Estimates for ideal, clean interfaces

Q: What does ML-predicted r²SCAN+rVV10 give for Cu3Au(111) in contact with SiO2(0001) (quartz type) (remark: this method failed a lab check: a work of adhesion's change between two substrates)?
A: The interfacial cleavage energy is 0.45 J m⁻².